Estimates for ideal, clean interfaces

According to ML-predicted r²SCAN+rVV10, trigonal CaMg2As2(0001) grown on tetragonal WO3(001) has a W_sep of 0.82 J m⁻².
According to ML-predicted r²SCAN+rVV10, P-3m1 SnS2(0001) on R-3m RbNdS2(0001) has a W_sep of 0.3 J m⁻².
According to ML-predicted r²SCAN+rVV10, hexagonal Re(10-10) grown on orthorhombic Y3Ge5(010) has a W_sep of 3.31 J m⁻².
At the ML-predicted r²SCAN+rVV10 level, tetragonal Nb3B2(111) grown on rhombohedral Ti5Al2C3(0001) shows a W_sep of 4.69 J m⁻².
At the ML-predicted r²SCAN+rVV10 level, tetragonal BaHI(001) grown on tetragonal MnF2(100) shows a W_sep of 0.25 J m⁻².
According to ML-predicted r²SCAN+rVV10, hexagonal BN(0001) grown on SiO2(101) [I-42d] has a W_sep of 0.19 J m⁻².
At the ML-predicted r²SCAN+rVV10 level, tetragonal TaRu(101) grown on chalcopyrite AgGaTe2(110) (remark: this method failed a lab check: work of separation) shows a W_sep of 2.08 J m⁻².
At the ML-predicted r²SCAN+rVV10 level, tetragonal Pt3Ge(211) grown on tetragonal MnIr(101) shows a W_sep of 3.86 J m⁻².
At the ML-predicted r²SCAN+rVV10 level, P63/mmc Ho(0001) on P63mc ZnO(0001)A (remark: this method failed a lab check: work of separation) shows a W_sep of 4.02 J m⁻².
According to ML-predicted r²SCAN+rVV10, hexagonal Sc5Si3(0001) grown on simple cubic Po(100) has a W_sep of 2.19 J m⁻².
According to ML-predicted r²SCAN+rVV10, P63/mmc Ti2GaC(0001) on I4/mmm In(001) has a W_sep of 3.14 J m⁻².
At the ML-predicted r²SCAN+rVV10 level, Fm-3m Pb(110) on Pm-3m Ni3Si(100) shows a W_sep of 2.86 J m⁻².